Estimated by a model fitted to DFT

## P4₂/mnm MgF₂(100) grown on P2₁2₁2₁ BeO₂H₂(001)
ML-r2SCAN+rVV10 results
work of separation: 1.06 J m-2

## R3̄m AgScO₂(011̄2) grown on P2₁3 RuSi(110)
ML-r2SCAN+rVV10 results
work of separation: 1.56 J m-2

## I4/mcm Ta₂Ni(211) grown on Pbam Y₄C₅(110)
ML-r2SCAN+rVV10 results
work of separation: 3.31 J m-2

## I4₁/amd Sn(100) grown on Cmce CoGe₂(201)
ML-r2SCAN+rVV10 results
work of separation: 1.37 J m-2

## Fm-3m Ca(100) on Pnma IrSi(101)
ML-r2SCAN+rVV10 results
work of separation: 2.46 J m-2

## I-42m Cu2ZnSiTe4(110) on F-43m ZnTe(110)
ML-r2SCAN+rVV10 results
work of separation: 0.56 J m-2

## Im3̄m V(100) grown on I4/mmm Y₂BiO₂(103)
ML-r2SCAN+rVV10 results
work of separation: 2.19 J m-2

## P4mm PbTiO₃(100) grown on F4̄3m VFeSb(110)
ML-r2SCAN+rVV10 results
work of separation: 1.62 J m-2

## I4̄2d AgInTe₂(110) grown on F4̄3m HfPdSn(110)
ML-r2SCAN+rVV10 results
work of separation: 1.97 J m-2

## Pm3̄m ScPd₃(100) grown on P2₁/m ZrTe₃(001)
ML-r2SCAN+rVV10 results
work of separation: 1.95 J m-2

## I4/mcm Mo₅Si₃(100) grown on P4₂/mnm SnO₂(100)
ML-r2SCAN+rVV10 results
remark: this method failed a lab check: work of separation
work of separation: 2.92 J m-2

## Fm3̄m LaN(100) grown on Fm3̄m CaO(100)
ML-r2SCAN+rVV10 results
work of separation: 0.58 J m-2

## Pm3̄m NdCd(100) grown on P3̄m1 Ag₂BaS₂(0001)
ML-r2SCAN+rVV10 results
remark: this method failed a lab check: work of separation
work of separation: 1.98 J m-2

## Ce(001) deposited on NiGe(210)
ML-r2SCAN+rVV10 results
remark: this method has passed no lab check, and failed one on pairs that react
work of separation: 3.04 J m-2

## RuAl(110) deposited on corundum-structured Ga₂O₃(112̄0)
ML-r2SCAN+rVV10 results
remark: this method failed a lab check: a work of adhesion's change between two substrates
work of separation: 2.46 J m-2

## P6₃/mmc Pt₂B(0001) grown on Fm3̄m Na₂O(110)
ML-r2SCAN+rVV10 results
remark: this method failed a lab check: work of separation
work of separation: 1.45 J m-2

## Pm-3m VIr3(100) on Fm-3m ThN(111)
ML-r2SCAN+rVV10 results
work of separation: 4.8 J m-2

## R3̄m RbErO₂(101̄4) grown on P6₃mc MgTe(101̄0)
ML-r2SCAN+rVV10 results
work of separation: 0.77 J m-2

## P6₄22 TaSi₂(101̄0) grown on P4₂/mnm MnF₂(100)
ML-r2SCAN+rVV10 results
remark: this method failed a lab check: work of separation
work of separation: 1.54 J m-2

## CuAu(101) deposited on PtSi(111)
ML-r2SCAN+rVV10 results
remark: this method has passed no lab check, and failed one on pairs that react
work of separation: 2.26 J m-2

## Pnma SrNbO₃(101) grown on P4mm PbTiO₃(100)
ML-r2SCAN+rVV10 results
remark: this method failed a lab check: work of separation
work of separation: 3.13 J m-2

## Pnnm PtO2(010) on P21/c Pb2O3(100)
ML-r2SCAN+rVV10 results
work of separation: 1.39 J m-2

## I4̄3d Cu₁₅Si₄(110) grown on F4̄3m ErAuSn(110)
ML-r2SCAN+rVV10 results
remark: this method failed a lab check: work of separation
work of separation: 2.59 J m-2

## I4/mmm NbPd₃(101) grown on Im3̄m K(110)
ML-r2SCAN+rVV10 results
work of separation: 1.47 J m-2